LaAuNi4Ge2 in R-3m, rhombohedral
functional: ML-r2SCAN meta-GGA
estimated band gap: 0.00 eV

NaCrTiO4 in Imma, orthorhombic, (001)-oriented surface
functional: ML-r2SCAN meta-GGA
surface energy: 1.01 J/m2

Rh(111) on an ilmenite-type ZnTiO3(10−14) substrate
functional: ML-r²SCAN+rVV10 with HSE06 band edges
electron barrier: 1.75 eV

Mn7Ge24Sb8Os21Rh4 in R3, rhombohedral
functional: ML-r²SCAN, quasi-harmonic to first order
mean linear thermal expansion at 300 K by r2SCAN: 6.9 10⁻⁶/K

Y6Ta4Cu3IrAu2 in P3m1, trigonal
functional: ML-r2SCAN meta-GGA
shear modulus: 43.0 GPa

monolayer WSi2N4/Nb2CS2 interface
functional: ML-r²SCAN+rVV10
unrelaxed work of separation: 0.34 J/m²

rhombohedral PdCoO2(01-12)/zinc-blende AlSb(111)B Schottky contact, fit 3
functional: ML-r²SCAN+rVV10 with HSE06 band edges
remark: this method failed a lab check
electron barrier: 1.16 eV

monolayer α-In2Se3 (tetrahedral In down)/RhTe2 interface
functional: ML-r²SCAN+rVV10
unrelaxed work of separation: 0.28 J/m²